Machine-learning estimates for possibly hypothetical materials

We ran ML-DFT (r2SCAN) on CrRuSnV (space group R3m) and found that its avg. Im ε_inter for λ from 800 to 2500 nm is 22.3.
When the CdSe1−xTex (x = 0.125)/AlP1−xSbx (x = 0.5625) interface on In0.8125Ga0.1875Sb(001) is calculated with ML-HSE06+SOC, the estimated Eg(AlP0.4375Sb0.5625) is 0.421 eV.
When a Ba4FLiN8Si4(100) slab (space group P4nc) is calculated with ML-DFT (r2SCAN), the estimated Eg,surf is 1.58 eV.
When AsMn2S3 (space group Pm) is calculated with ML-DFT (r2SCAN), the spin polarization of the density of states at the Fermi level is 50 %.